Q: What does ML-r²SCAN+rVV10 give for a film of TaO2(100) (P42/mnm) on TlCl(110) (Pm-3m) (remark: this method failed a lab check)?
A: The ideal work of separation is 0.7 J/m².

Task: estimate the ML-DFT-r2SCAN result for BaLaAl3O7 [Cmm2].
Answer: hole effective mass 6 m_0